Surrogate-model predictions

Y₄C₅(010) grown on Zr(0001) / ML-predicted r2SCAN+rVV10 / interface separation energy: 3.63 J/m^2
P63/mmc CrSb(10-10) on Fm-3m CaSe(100) / ML-predicted r2SCAN+rVV10 (remark: this method failed a lab check: work of separation) / interface separation energy: 0.32 J/m^2
Pd₃B(110) grown on OsSb₂(101) / ML-predicted r2SCAN+rVV10 (remark: this method failed a lab check: work of separation) / interface separation energy: 2.68 J/m^2
Fe₃Al(100) grown on LaInO₃(100) / ML-predicted r2SCAN+rVV10 (remark: this method failed a lab check: work of separation) / interface separation energy: 2.38 J/m^2